At ambient conditions the ML-estimated surface electron affinity of GePb$_{3}$S$_{4}$ is 4.0 eV.
Here, Nb0.26Ta0.74S2 has an ML-estimated bulk modulus K of 58 GPa.
Yes — the room-temperature ML-estimated melting point of the Na-Cd compound NaCd$_{2}$ is 725 kelvin.
<!-- RbAsO3 ML-estimated fundamental gap: 5.97 electronvolts -->
The ML-estimated fundamental band gap associated with SnSbAsSe5 is 1.31 eV.
calcium zinc magnesium phosphide (CaZn$_{1.9}$Mg$_{0.1}$P$_{2}$); ML-estimated band gap; 1.79 electron volts
We take the ML-estimated highest phonon frequency of SrDy2NiO5 to be 757 cm⁻¹.
In the case of WMo$_{3}$MgBa$_{2}$O$_{15}$, the room-temperature ML-estimated maximum zone-centre phonon frequency is 980 wavenumbers.
ML-estimated volume per atom of cesium praseodymium tungsten oxide (CsPrW$_{2}$O$_{8}$) is 14.9 Å³ at RT.
entry: H$_{5}$C$_{8}$N$_{3}$BrF$_{3}$ | ML-estimated atomic volume | 11.76 Å³
Using lithium niobium silver oxide (Li$_{0.28}$NbAg$_{0.72}$O$_{3}$)? Its ML-estimated elastic constant C13 is 56 gigapascals.
Inset: NiGa5Te8 [I-42m]; ML-estimated E_g = 0.92 eV.